Formula, Symmetry, Functional, Result
NdZn11, I41/amd, ML-r2SCAN, plasma frequency ωp 3.93 eV
TaPd9Zn2, P4/mmm, ML-r2SCAN, plasma frequency ωp 3.73 eV
tetragonal LaPb3O, P4/nmm, ML-r2SCAN, plasma frequency ωp 4.47 eV
Zr3Pd2Zn3, P63/mcm, ML-r2SCAN, plasma frequency ωp 2.71 eV
monoclinic Ca8Fe2Au, Cm, ML-r2SCAN, plasma frequency ωp 1.73 eV
monoclinic Y4PtSb, P2_1/m, ML-r2SCAN, plasma frequency ωp 1.80 eV
Na3PdAs3, Pnma, ML-r2SCAN, plasma frequency ωp 2.06 eV
FeIrRuAl, F-43m, ML-r2SCAN, plasma frequency ωp 4.67 eV
orthorhombic Zr6V3Te6Pt2Se4, Pmma, ML-r2SCAN+rVV10, plasma frequency ωp 1.70 eV
Ba3Sr6Cr3Co4Pt2, R3m, ML-r2SCAN, plasma frequency ωp 1.51 eV
tetragonal Ag2RhPt9, P4/mmm, ML-r2SCAN, plasma frequency ωp 5.03 eV
triclinic Ce2Y24Cd2Ag5Au6, P-1, ML-r2SCAN, plasma frequency ωp 1.41 eV
monoclinic Co4ZrIr3, C2/m, ML-r2SCAN, plasma frequency ωp 3.74 eV
orthorhombic SrLa2Se3, Immm, ML-r2SCAN+rVV10, plasma frequency ωp 4.12 eV
orthorhombic Y2Ru2Zn, Immm, ML-r2SCAN, plasma frequency ωp 3.77 eV
Lu5Re2C7, Cmmm, ML-r2SCAN, plasma frequency ωp 2.66 eV
hexagonal Nb6MnGa2, P-62m, ML-r2SCAN, plasma frequency ωp 3.48 eV
rhombohedral KSr9Cu9P9, R3m, ML-r2SCAN+rVV10, plasma frequency ωp 1.71 eV
hexagonal SrIn5, P6/mmm, ML-r2SCAN, plasma frequency ωp 5.99 eV
tetragonal La4Sc2Co18Rh, P4/mmm, ML-r2SCAN, plasma frequency ωp 2.64 eV
HfGeC4, P-6m2, "ML-r2SCAN, from the Fermi surface", direction-averaged plasma frequency 4.66 eV
orthorhombic Y5Ir2O3, Cmcm, ML-r2SCAN, plasma frequency ωp 2.73 eV
Ti4TaC4, C2/m, ML-r2SCAN, plasma frequency ωp 3.64 eV
TiTaMnRh, P4mm, ML-r2SCAN, plasma frequency ωp 4.12 eV